Rough figures, taken from calculations and perturbed at random

Substitutional nitrogen on the sulfur site adjacent to substitutional fluorine on the sulfur site (N_S–F_S) in 2H-MoS2 in P63/mmc was studied in approximate HSE06, where its (0/1−) thermodynamic transition level above the valence band edge equals 0.94 eV.
A missing scandium atom adjacent to substitutional silicon on the scandium site (v_Sc–Si_Sc) in bixbyite Sc2O3 was studied in approximate HSE06, where its (2−/4−) thermodynamic transition level above the valence band edge equals 5.45 eV.